Output of a DFT surrogate for known or invented materials (not simulated directly)

[ML-r2SCAN+rVV10] La4SbS3 [R-3m]: interband contribution to ε2 at 5 eV = 5.91
[ML-r2SCAN] YCrS3 [Pnma]: Debye temperature (ΘD) = 422 K